Predictions of a model fitted to DFT for real and hypothetical materials.

crystal, functional, remark, ρ [g/cm³]
"a-SiBOxNy (Si:B = 69:31, O:N = 41:59)", ML-r²SCAN+rVV10, a learned potential made the glass, 2.54
amorphous Nb63Ta25La12 oxide, ML-r²SCAN+rVV10, a learned potential made the glass, 5.33
a-Ge₃Si₄Te₉₃, ML-r²SCAN+rVV10, a learned potential made the glass, 5.55
a-Ge₁₆S₇₀Te₁₄, ML-r²SCAN+rVV10, a learned potential made the glass, 3.01
a-As₁₇Ge₂₇S₂₀Se₃₆, ML-r²SCAN+rVV10, a learned potential made the glass, 3.96
a-Hf₀.₅₈Ti₀.₂₂Sr₀.₂O₁.₈, ML-r²SCAN+rVV10, a learned potential made the glass, 7.21
"a-HfMgSrOxNy (Hf:Mg:Sr = 80:11:9, O:N = 69:31)", ML-r²SCAN+rVV10, a learned potential made the glass, 8.78
a-Hf₀.₆₈Y₀.₁₇La₀.₁₅O₁.₈₄, ML-r²SCAN+rVV10, a learned potential made the glass, 8.23
"a-SiYOxNy (Si:Y = 60:40, O:N = 63:37)", ML-r²SCAN+rVV10, a learned potential made the glass, 3.87
a-Si₀.₄₁Nb₀.₃₃Zn₀.₂₆O₁.₉₀₅, ML-r²SCAN+rVV10, a learned potential made the glass, 3.67
amorphous Mo82B10Fe8, ML-r²SCAN, a learned potential made the glass, 9.51
a-Si₀.₇₄B₀.₀₉Al₀.₀₉Mg₀.₀₈O₁.₈₃, ML-r²SCAN+rVV10, a learned potential made the glass, 2.28
amorphous Si52B19Cu17S12 oxide, ML-r²SCAN+rVV10, a learned potential made the glass, 2.57
a-Ta₀.₆₅Ga₀.₃₅O₂.₁₅, ML-r²SCAN+rVV10, a learned potential made the glass, 6.78
amorphous Ge55Si27In18 oxide, ML-r²SCAN+rVV10, a learned potential made the glass, 3.87
amorphous N58Si28Na14 oxide, ML-r²SCAN+rVV10, a learned potential made the glass, 2.92
a-La₀.₇₁B₀.₁₄Zr₀.₀₉Hf₀.₀₆O₁.₅₇₅, ML-r²SCAN+rVV10, a learned potential made the glass, 6.08
C₁₀Co₆₇W₆Zr₁₇ metallic glass, ML-r²SCAN, a learned potential made the glass, 8.95
a-Bi₀.₆Ba₀.₂₇La₀.₀₇Pb₀.₀₆O₁.₃₃₅, ML-r²SCAN+rVV10, a learned potential made the glass, 7.08
a-P₀.₅₇Zr₀.₄₃O₂.₂₈₅, ML-r²SCAN+rVV10, a learned potential made the glass, 3.57
a-Te₀.₇₃K₀.₁₇Pb₀.₁O₁.₆₄₅, ML-r²SCAN+rVV10, a learned potential made the glass, 5.49
Nb₂₅P₁₄Si₁₁Zr₅₀ metallic glass, ML-r²SCAN, a learned potential made the glass, 6.53
Fe₆₉Si₁₆Zr₁₅ metallic glass, ML-r²SCAN, a learned potential made the glass, 6.97
amorphous B30As43Te27, ML-r²SCAN+rVV10, a learned potential made the glass, 4.79